A fitted model's guesses for real and hypothetical materials (not simulated directly).

Compound & Space group & System & Method & Remark & Result \\
\hline
cubic Na (100)/hexagonal SrIn$_{2}$P$_{2}$ (0001) stack & - & - & ML-r2SCAN+rVV10 & this method failed a lab check & ideal work of separation 1.23 J/m² \\
NNi & P6$_{3}$/mmc & (11-20)-oriented surface & ML-r2SCAN & - & work function 5.08 eV \\
Be$_{10}$Ir$_{6}$MgZn$_{3}$ & Ibam & neutral Be vacancy defect ($\mathrm{Vac_{Be}}$), at the Be-rich extreme & ML-r2SCAN & - & formation energy E$_{f}$ 0.77 eV \\
Br$_{9}$Cl$_{3}$Cs$_{2}$Cu$_{2}$Y$_{2}$ & P1 & - & ML-r2SCAN+rVV10 & - & bulk modulus K 15.0 GPa \\
a-HfLaSiO$_{x}$ (Hf:La:Si = 81:15:4) & - & - & ML-r2SCAN+rVV10 & a learned potential made the glass & formation energy -3.73 eV/atom \\
In$_{4}$MgPt$_{4}$Rh & P2/c & - & ML-r2SCAN & - & predicted band gap 0.00 eV \\
C$_{2}$Re$_{3}$Tc & P-3m1 & - & ML-r2SCAN & - & predicted band gap 0.00 eV \\
Sr2InSi2 & Cmmm & - & ML-r2SCAN & - & predicted band gap 0.00 eV \\
K$_{3}$Np$_{2}$O$_{9}$Pa & C2 & - & ML-r2SCAN+U & - & conduction-band effective mass 12.0 mₑ \\
a-Ta$_{0.49}$Y$_{0.3}$Bi$_{0.12}$Ti$_{0.09}$O$_{x}$ & - & - & ML-r2SCAN+rVV10 & a learned potential made the glass & density 7.13 g/cm³ \\
CIn$_{2}$NNb$_{4}$ & P-3m1 & - & ML-r2SCAN & - & bulk modulus K 173 GPa \\
Ba2WO4 & P-1 & N on O's site & ML-HSE06 & further charges may be stable & acceptor ionization energy (-1/0) 0.57 eV \\